Surrogate-model predictions

wurtzite GaN, nearest-neighbor pair of a K atom at an interstitial site and Sb in place of one Ga atom by estimated HSE06 (remark: shallow levels aren't counted) => transition level for +3/+1 relative to the VBM 2.83 eV